ML-r2SCAN+rVV10 predicts that hexagonal Ni₂SnTe₂ [P6₃/mmc] has an electrical resistivity times electron MFP of 16 ×10⁻¹⁶ Ω m².
ML-DFT (r2SCAN) gives trigonal Ga₇Mg₁₂Sr₂ [P-3] an electrical resistivity times electron MFP of 21 ×10⁻¹⁶ Ω m².
ML-DFT (r2SCAN) predicts that triclinic Al₁₂Rh₇ [P-1] has an electrical resistivity times electron MFP of 22 ×10⁻¹⁶ Ω m².
ML-DFT (r2SCAN) predicts that Ga3SnIr4Rh5 [P3m1] has an electrical resistivity times electron MFP of 11 ×10⁻¹⁶ Ω m².